Surrogate-model predictions

Compound & Case & Functional & Eb for Fermi energy at mid-gap (energy cost of separating the pair) [eV] \\
\hline
corundum (aluminum(III) oxide) & H_{i}–B_{Al} center & estimated HSE06 & 0.99 \\